According to ML-r2SCAN, Pd2Bi6O15 (space group P-421m) has a predicted bandgap of 0.00 eV. According to ML-r2SCAN, LaIr5 on InP(110) has an interfacial energy γ of -0.81 J m-2.